Estimates for ideal, clean interfaces

{"formula": "Ti2GaC(0001)/iridium monosilicide (011) interface", "xc": "surrogate r²SCAN+rVV10", "work of separation [J/m²]": 4.69}
{"formula": "zirconium nitride (100)/palladium sulfide (001) interface", "xc": "surrogate r²SCAN+rVV10", "remark": "this method failed a lab check: work of separation", "work of separation [J/m²]": 2.45}
{"formula": "Gd2BiO2(001)/tungsten monoboride (001) interface", "xc": "surrogate r²SCAN+rVV10", "work of separation [J/m²]": 2.95}
{"formula": "Pnma NdRhO3(100) on Fd-3m Si(110)", "xc": "surrogate r²SCAN+rVV10", "work of separation [J/m²]": 3.26}
{"formula": "indium(101)/osmium dioxide (101)", "xc": "surrogate r²SCAN+rVV10", "remark": "this method has passed no lab check, and failed one on pairs that react", "work of separation [J/m²]": 1.44}
{"formula": "vanadium(111)/arsenic telluride (001) interface", "xc": "surrogate r²SCAN+rVV10", "remark": "this method failed a lab check: work of separation", "work of separation [J/m²]": 3.89}
{"formula": "palladium monotelluride (10-11)/tantalum disilicide (10-11) interface", "xc": "surrogate r²SCAN+rVV10", "work of separation [J/m²]": 2.15}
{"formula": "Ni3Sn4(20-1)/aluminum carbide (0001) interface", "xc": "surrogate r²SCAN+rVV10", "remark": "this method failed a lab check: work of separation", "work of separation [J/m²]": 1.28}
{"formula": "cobalt chromite (110)/germanium nitride (10-10) interface", "xc": "surrogate r²SCAN+rVV10", "work of separation [J/m²]": 2.26}
{"formula": "niobium arsenide (101)/nickel arsenide (10-11) interface", "xc": "surrogate r²SCAN+rVV10", "work of separation [J/m²]": 3.01}
{"formula": "K2PtS2(001)/barium bromide (100) interface", "xc": "surrogate r²SCAN+rVV10", "work of separation [J/m²]": 0.28}
{"formula": "yttrium dihydride (110)/LaCuO3(01-12) interface", "xc": "surrogate r²SCAN+rVV10", "work of separation [J/m²]": 5.04}
{"formula": "Pmmn Cu3Ge(100) on C2/c BiO2(100)", "xc": "surrogate r²SCAN+rVV10", "remark": "this method failed a lab check: work of separation", "work of separation [J/m²]": 0.72}
{"formula": "boron arsenide (111)B/RbTmO2(0001) interface", "xc": "surrogate r²SCAN+rVV10", "work of separation [J/m²]": 0.49}
{"formula": "vanadium diboride (10-12)/SrZn2As2(0001) interface", "xc": "surrogate r²SCAN+rVV10", "remark": "this method failed a lab check: work of separation", "work of separation [J/m²]": 2.08}
{"formula": "P63/mmc Re(0001) on P3121 GaPO4(0001)", "xc": "surrogate r²SCAN+rVV10", "remark": "this method failed a lab check: work of separation", "work of separation [J/m²]": 2.38}